Estimates, from a fitted model

# ML-estimated static dielectric constant; ML-estimated band gap [eV]; ML-estimated shear modulus [GPa]; ML-estimated Debye temperature θ_D [kelvins]; ML-estimated volume per atom V₀ [Å³]
CaSn0.4Ge0.6O3 (P4mm, no. 99) 18.4, 4.52, 86, 596, 11.58
SiPbWO6 28.5, 3.64, 41.6, 321, 13.55
SrLa2MoO7 21.7, 3.07, 46.4, 367, 14.63
NaIn0.92Sb0.08Se2O6 9.1, 4.60, 23.0, 308, 14.34
Ba2NdTaO6 38.9, 4.36, 59, 355, 15.78
La2MnCoS6 21.6, 0.89, 33.4, 288, 20.3
CaLa2SnSe6 21.0, 1.10, 26.1, 231, 26.3
Bi3.6Fe0.4O7 30.1, 2.03, 31.6, 240, 15.31
Na2EuB5O10 6.9, 3.11, 32.2, 442, 11.44
RhSF 11.2, 1.52, 35.6, 306, 14.85
Sr5Ta2.51Nb1.49O15 33.9, 4.12, 66, 406, 13.41
SrNd4Te6O 18.8, 1.34, 27.2, 204, 30.0
Ca2ZnAg2(SO)2 20.4, 2.39, 39.4, 304, 16.28
BaAl4O7 10.3, 6.24, 53, 519, 13.35
LiNbS3 27.6, 1.14, 23.6, 311, 18.86
Sr3CaTa2O9 25.8, 4.61, 73, 428, 13.98